Estimates for ideal, clean interfaces

crystal	functional	remark	result
film of hexagonal CuS(0001) on cubic LaSb(100)	estimated r2SCAN+rVV10	-	separation work 1.29 J/m²
film of tetragonal Zr<sub>3</sub>Te(110) on cubic MgPd(110)	estimated r2SCAN+rVV10	-	separation work 2.82 J/m²
Al(111) deposited on WC-terminated W<sub>2</sub>C(110)	estimated r2SCAN+rVV10	this method has passed no lab check, and failed one on pairs that react	ideal work of separation (W<sub>sep</sub>) 3.42 J/m²
film of hexagonal Hf(0001) on tetragonal SrTiN<sub>2</sub>(001)	estimated r2SCAN+rVV10	this method failed a lab check: work of separation	separation work 1.61 J/m²
film of tetragonal Ta<sub>2</sub>B(001) on β-Mo<sub>2</sub>N(100)	estimated r2SCAN+rVV10	-	separation work 5.19 J/m²
film of monoclinic LaNbO<sub>4</sub>(22-1) on rhombohedral YOF(01-12)	estimated r2SCAN+rVV10	-	separation work 1.7 J/m²
film of hexagonal TiB<sub>2</sub>(0001) on cubic Nb<sub>3</sub>Sn(100)	estimated r2SCAN+rVV10	-	separation work 4.49 J/m²
Cmcm ScSi(010) on Fd-3m NdPt2(110)	estimated r2SCAN+rVV10	-	separation work 3.21 J/m²
film of orthorhombic Sr<sub>3</sub>Sn<sub>2</sub>O<sub>7</sub>(100) on monoclinic Ga<sub>2</sub>O<sub>3</sub>(100)	estimated r2SCAN+rVV10	-	separation work 0.85 J/m²
film of cubic SrS(100) on hexagonal K<sub>3</sub>As(0001)	estimated r2SCAN+rVV10	-	separation work 0.29 J/m²
P-3m1 MgCl2(0001) on Ibam SiS2(100)	estimated r2SCAN+rVV10	-	separation work 0.11 J/m²
film of tetragonal TiAlN<sub>2</sub>(110) [rock salt (100)] on chalcopyrite MgGeAs<sub>2</sub>(001)	estimated r2SCAN+rVV10	this method failed a lab check: work of separation	separation work 1.18 J/m²
film of cubic Si(110) on orthorhombic AlTaO<sub>4</sub>(010)	estimated r2SCAN+rVV10	-	separation work 1.06 J/m²
film of tetragonal Ni<sub>3</sub>P(100) on MoSi2-type TaNi<sub>2</sub>(001)	estimated r2SCAN+rVV10	-	separation work 4.55 J/m²
Im-3m Nb(100) on F-43m BP(100)	estimated r2SCAN+rVV10	this method failed a lab check: work of separation	separation work 5.28 J/m²
film of cubic TbHg(100) on tetragonal CaO<sub>2</sub>(001)	estimated r2SCAN+rVV10	this method failed a lab check: work of separation	separation work 6.67 J/m²
film of delafossite PtCoO<sub>2</sub>(0001) on cubic NiAl(111)	estimated r2SCAN+rVV10	-	separation work 5.38 J/m²
film of bcc V(111) on cubic Rb<sub>2</sub>SnCl<sub>6</sub>(111)	estimated r2SCAN+rVV10	this method failed a lab check: work of separation	separation work 2.09 J/m²
film of cubic ZnGa<sub>2</sub>O<sub>4</sub>(110) on tetragonal AlInP<sub>2</sub>(112) [zincblende (110)]	estimated r2SCAN+rVV10	-	separation work 1.71 J/m²
Fm-3m TbAs(100) on P-6m2 NbN(10-10)	estimated r2SCAN+rVV10	-	separation work 1.35 J/m²
film of tetragonal FePt(101) on tetragonal Ba<sub>4</sub>Sb<sub>2</sub>O(101)	estimated r2SCAN+rVV10	this method failed a lab check: work of separation	separation work 1.47 J/m²
film of marcasite-type NiSb<sub>2</sub>(110) on rhombohedral BaTiO<sub>3</sub>(11-20)	estimated r2SCAN+rVV10	this method failed a lab check: work of separation	separation work 0.79 J/m²
Cu(111) deposited on HfSi(210)	estimated r2SCAN+rVV10	this method has passed no lab check, and failed one on pairs that react	ideal work of separation (W<sub>sep</sub>) 2.98 J/m²
P63/mmc Nb2AlC(0001) on R-3c TeO3(0001)	estimated r2SCAN+rVV10	this method failed a lab check: work of separation	separation work 6.97 J/m²
film of Heusler Co<sub>2</sub>FeSi(110) on rock-salt PaAs(100)	estimated r2SCAN+rVV10	-	separation work 2.91 J/m²
Ni(111) deposited on MoSi<sub>2</sub>(001)	estimated r2SCAN+rVV10	this method has passed no lab check, and failed one on pairs that react	ideal work of separation (W<sub>sep</sub>) 4.58 J/m²
film of orthorhombic PtGe(011) on orthorhombic Ir<sub>3</sub>Si<sub>4</sub>(100)	estimated r2SCAN+rVV10	-	separation work 3.1 J/m²
film of hexagonal BaAg<sub>5</sub>(10-10) on tetragonal Ba<sub>2</sub>Nb<sub>5</sub>O<sub>9</sub>(001)	estimated r2SCAN+rVV10	-	separation work 1.15 J/m²
film of MAX-phase Ti<sub>2</sub>AlN(10-10) on hexagonal WN(10-10)	estimated r2SCAN+rVV10	-	separation work 2.12 J/m²
cubic K2PtCl6(100) covered by cubic BaS(100)	estimated r2SCAN+rVV10	-	separation work 0.34 J/m²
film of cubic ZrIr<sub>3</sub>(100) on orthorhombic Ru<sub>4</sub>Si<sub>3</sub>(001)	estimated r2SCAN+rVV10	-	separation work 4.65 J/m²
Immm Nb3B4(001) on R-3 Y6WO12(01-12)	estimated r2SCAN+rVV10	this method failed a lab check: work of separation	separation work 1.94 J/m²